Rough figures, taken from calculations and perturbed at random

monoclinic HfO2 in P21/c, complex of Sn substituting for Hf and a missing Hf atom | approximate HSE06 (remark: the host may rearrange around Sn_Hf–v_Hf(0); Sn_Hf–v_Hf can rearrange into a lower defect; the host may rearrange around v_Hf(0)) | charge-neutral pair binding energy -0.53 eV